AlAsP (31.25% P)/In₀.₁₈₇₅Al₀.₂₅Ga₀.₅₆₂₅As₀.₉₃₇₅Sb₀.₀₆₂₅ on GaAs(001)
functional: ML-HSE06 + SOC
remark: this method failed a lab check
electron barrier from the first layer into the second: 0.11 eV

AlGaP (50% Al)/InGaAs (6.25% In) on Al₀.₁₈₇₅Ga₀.₈₁₂₅As(001)
functional: ML-HSE06 + SOC
remark: this method failed a lab check
electron barrier from the first layer into the second: 0.02 eV

InAsP (62.5% P)/In₀.₁₈₇₅Al₀.₈₁₂₅As₀.₄₃₇₅Sb₀.₅₆₂₅ on InP(001)
functional: ML-HSE06 + SOC
remark: this method failed a lab check
electron barrier from the first layer into the second: 0.84 eV

InAlAs (75% In)/InAlAs (62.5% In) on AlAs₀.₂₅Sb₀.₇₅(110)
functional: ML-HSE06 + SOC
remark: this method failed a lab check
electron barrier from the first layer into the second: 0.11 eV

AlGaAs (87.5% Al)/HgZnS (43.75% Hg) on MgS(001)
functional: ML-HSE06 + SOC
remark: this method failed a lab check
electron barrier from the first layer into the second: -0.93 eV

In₀.₅₆₂₅Al₀.₄₃₇₅As₀.₆₂₅P₀.₃₇₅/InAlP (50% In) on GaAs(001)
functional: ML-HSE06 + SOC
remark: this method failed a lab check
electron barrier from the first layer into the second: -0.05 eV

InAs/InSb on GaAs0.3125Sb0.6875(110)
functional: ML-HSE06 + SOC
remark: this method failed a lab check
electron barrier from the first layer into the second: 0.53 eV

SiGe (21.875% Ge)/Si on Si₀.₅₉Ge₀.₄₁(001)
functional: ML-HSE06 + SOC
remark: this method failed a lab check
electron barrier from the first layer into the second: -0.18 eV